Estimated by a model fitted to DFT

At the surrogate HSE06 level, Be on Hf's site next to Cd on Hf's site in HfO2 (Pca21) shows an E_bind (positive = bound) for Fermi level at the host's own trapped hole's level of 1.09 eV.